Machine-learning estimates, not calculations

crystal & method & remark & result \\
\hline
film of rhombohedral B13C2(0001) on tetragonal TaO2(101) & estimated r²SCAN+rVV10 & - & work of separation per unit area 3.6 J/m^2 \\
film of rhombohedral Ni3S2(01-12) on trigonal Si3N4(10-10) & estimated r²SCAN+rVV10 & this method failed a lab check: work of separation & work of separation per unit area 2.5 J/m^2 \\
film of Pt(111) on VSi2(0001) (C40 type) & estimated r²SCAN+rVV10 & this method has passed no lab check, and failed one on pairs that react & interface separation energy 4.8 J/m^2 \\
film of orthorhombic Cu3Ge(001) on tetragonal BaO2(001) & estimated r²SCAN+rVV10 & this method failed a lab check: work of separation & work of separation per unit area 0.7 J/m^2 \\
film of hexagonal Hf5Si3(10-10) on hexagonal Ru7B3(11-20) & estimated r²SCAN+rVV10 & - & work of separation per unit area 5.5 J/m^2 \\
film of tetragonal Hf2Ge(211) on tetragonal Ni3P(110) & estimated r²SCAN+rVV10 & - & work of separation per unit area 3.4 J/m^2 \\
film of β-Ba2TiO4(010) on tetragonal BaTiO3(100) & estimated r²SCAN+rVV10 & - & work of separation per unit area 1.2 J/m^2 \\
film of hexagonal Mg(0001) on zinc-blende ZnTe(111)B & estimated r²SCAN+rVV10 & this method failed a lab check: work of separation & work of separation per unit area 0.6 J/m^2 \\
film of Ce(001) on Ta2Si(112) (CuAl2 type) & estimated r²SCAN+rVV10 & this method has passed no lab check, and failed one on pairs that react & interface separation energy 3.2 J/m^2 \\
film of pyrite-type PdSb2(100) on L12 HfIr3(100) & estimated r²SCAN+rVV10 & - & work of separation per unit area 3.2 J/m^2 \\
film of cubic LuPd(100) on tetragonal Ba3In2O6(001) & estimated r²SCAN+rVV10 & this method failed a lab check: work of separation & work of separation per unit area 1.8 J/m^2 \\
Pbca PdSe2(001) on P-43n Ag3PO4(100) & estimated r²SCAN+rVV10 & - & work of separation per unit area 0.8 J/m^2 \\
film of α-Al(110) on cubic YZn(110) & estimated r²SCAN+rVV10 & - & work of separation per unit area 2.3 J/m^2 \\
film of hexagonal YB2(10-11) on hexagonal MoSe2(0001) & estimated r²SCAN+rVV10 & this method failed a lab check: work of separation & work of separation per unit area 0.8 J/m^2 \\
film of cubic HoTl(100) on tetragonal CaMoO4(001) & estimated r²SCAN+rVV10 & this method failed a lab check: work of separation & work of separation per unit area 2.9 J/m^2 \\
film of TiSi2(111) [Fddd] on tetragonal Sr2TiO4(001) & estimated r²SCAN+rVV10 & this method failed a lab check: work of separation & work of separation per unit area 1.2 J/m^2 \\